Values estimated by a neural network (not first-principles results).

Calculations on intermetallic LuScPd₂ (#225) with ML-DFT (r2SCAN) yield a minimum unscreened ħω_p over polarizations of 6.36 eV.
With ML-DFT (r2SCAN), we obtain for Sm₁₀Mg₃InGa₁₀Co₄ (#71) a minimum unscreened ħω_p over polarizations of 1.45 eV.
With ML-DFT (r2SCAN), we obtain for Te₈Ge₂Sn (#12) a minimum unscreened ħω_p over polarizations of 1.76 eV.
Calculations on intermetallic Mg₃Pd₂Al (#123) with ML-DFT (r2SCAN) yield a minimum unscreened ħω_p over polarizations of 6.17 eV.
Calculations on intermetallic La₂Ag (#189) with ML-DFT (r2SCAN) yield a minimum unscreened ħω_p over polarizations of 2.35 eV.
Calculations on intermetallic Ca₃Ag₂Zn₄ (#12) with ML-DFT (r2SCAN) yield a minimum unscreened ħω_p over polarizations of 4.51 eV.
Calculations on SrPt3Si (P4mm) with ML-DFT (r2SCAN) yield a minimum unscreened ħω_p over polarizations of 3.72 eV.
Calculations on Ga6Pd2Ag (P-3m1) with ML-DFT (r2SCAN) yield a minimum unscreened ħω_p over polarizations of 6.50 eV.
With ML-DFT (r2SCAN), we obtain for intermetallic Tb₃Ag₂Zn (#6) a minimum unscreened ħω_p over polarizations of 2.41 eV.
Calculations on Ba2Ti3In5Ni3 (Cmcm) with ML-DFT (r2SCAN) yield a minimum unscreened ħω_p over polarizations of 1.18 eV.
With ML-DFT (r2SCAN), we obtain for intermetallic Ir₈RuAg₂ (#12) a minimum unscreened ħω_p over polarizations of 3.37 eV.
With ML-DFT (r2SCAN), we obtain for Pd2MnSb (Fm-3m) a minimum unscreened ħω_p over polarizations of 5.13 eV.